Values estimated by a neural network for materials that may not exist:

## SnGaTe (space group P3212, trigonal)
ML-r2SCAN+rVV10 results
hydrostatic bulk modulus: 28 GPa